1. Sc4GeO8 (C2/m, monoclinic), O interstitial: ML-HSE06 (remark: further charges may be stable) trap level E_t − E_v (+1/0) 1.14 eV
2. tetragonal MnF2(110)/tetragonal La2O2Te(102) stack: ML-r2SCAN+rVV10 (remark: this method failed a lab check) work of separation (WoS) 0.93 J/m2
3. Ca6Ta4Zn9In9 (Immm, orthorhombic): ML-r2SCAN unscreened plasma frequency 2.29 eV
4. VIr/Ga2AsSb(001) interface: ML-r2SCAN with HSE06 band edges (remark: this method failed a lab check) φ_Bn 0.15 eV
5. Y4CoGa3 (I4/mmm, tetragonal): ML-r2SCAN unscreened plasma frequency 2.96 eV
6. BaLa2O4 (P3m1, trigonal): ML-r2SCAN+U (remark: without LO-TO splitting) highest phonon wavenumber at q = 0 (without LO–TO splitting) 514 1/cm
7. CdGa2SiAs4 (I-42m), Si on Ga's site: ML-HSE06 (remark: further charges may be stable) trap level E_t − E_v (+1/0) 1.30 eV
8. SbAsTe2S (R3m, rhombohedral), As vacancy, growth conditions most conducive to defect formation: ML-r2SCAN with HSE06 band edges (remark: further charges may be stable) midgap formation energy -0.02 eV
9. Ca3SeO6 (P2_1/c, monoclinic), O diffusion via vacancies, ion charge: -2, path: the easiest: ML-r2SCAN on a learned potential's paths migration energy 0.85 eV
10. Hf2Ga/CdTe(001) interface: ML-r2SCAN specific interfacial energy 0.33 J/m2
11. La4Sc5Sb7S2 (C2/m, monoclinic): ML-r2SCAN K_0 67 GPa
12. Sr3Sb on amorphous Al2O3: ML-r2SCAN (remark: a learned potential made the glass; this method failed a lab check) effective work function of the metal on the dielectric 3.17 eV
13. Na2PuSe3 (C2/m, monoclinic): ML-evGW0 estimated electronic band gap 1.57 eV
14. P6/mmm TaB2(10-12) on Fdd2 PtF4(010): ML-r2SCAN+rVV10 (remark: this method failed a lab check) work of separation (WoS) 5.04 J/m2
15. amorphous La–Mg–Cu–Ge (76 at.% La, 6 at.% Mg, 4 at.% Cu and 14 at.% Ge): ML-r2SCAN (remark: a learned potential made the glass; the modulus is about 15% above a fully relaxed glass's) modulus of elasticity in tension 32.4 GPa
16. As2Se3 (C2/m, monoclinic), Si atom occupying an As lattice site: ML-r2SCAN+rVV10 with HSE06 band edges (remark: further charges may be stable) trap level E_t − E_v (0/−1) 0.73 eV